Compound & Method & Estimated second layer's gap [eV] \\
\hline
Ge0.625Si0.375/Ge0.21875Si0.78125 on a (001) Si0.6875Ge0.3125 substrate & ML-HSE06 + SOC & 0.99 \\
InP0.6875As0.3125/CdTe0.3125S0.6875 on a (001) InP substrate & ML-HSE06 + SOC & 1.24 \\
Ge0.65625Si0.34375/Sn0.09375Si0.90625 on a (001) Si0.25Ge0.75 substrate & ML-HSE06 + SOC & 0.73 \\
AlAs0.5625Sb0.4375/Cd0.8125Mg0.1875S on InP(001) & ML-HSE06 + SOC & 2.38 \\